{"formula": "amorphous Pb57Ba43 oxide", "xc": "ML-r2SCAN", "remark": "a learned potential made the glass", "static dielectric constant ε0": 15}
{"formula": "CaAl2B2O7", "sg": "#31", "xc": "ML-HSE06", "high-frequency dielectric constant ε∞": 2.6}
{"formula": "americium oxychloride", "sg": "#129", "xc": "ML-r2SCAN+rVV10", "remark": "without LO-TO splitting", "highest optical phonon frequency at Γ [1/cm]": 471}
{"formula": "AgCeO2", "sg": "#166", "xc": "ML-r2SCAN+rVV10", "effective mass of electrons [m0]": 1.0}
{"formula": "praseodymium indate perovskite", "case": "carbon atom occupying an oxygen lattice site (CO)", "xc": "ML-HSE06", "remark": "further charges may be stable; 4f levels left out", "acceptor level (-/0) above Ev [eV]": 3.0}
{"formula": "LiCaInN2", "sg": "#1", "xc": "ML-r2SCAN", "shear modulus of elasticity [GPa]": 57}
{"formula": "La2Tc2P3", "sg": "#12", "xc": "ML-r2SCAN", "bulk modulus B [GPa]": 105}
{"formula": "I4/mmm Ba2SnO4(001) covered by I-42d AgAlSe2(101)", "xc": "ML-r2SCAN+rVV10", "remark": "this method failed a lab check", "ideal work of separation (W_sep) [J m-2]": 0.7}